Surrogate-model predictions for real and hypothetical materials:

When glassy Ti0.59Si0.41O1.106N0.596 is calculated with ML-HSE06 (remark: a learned potential made the glass), the predicted gap with tail states is 2.9 eV.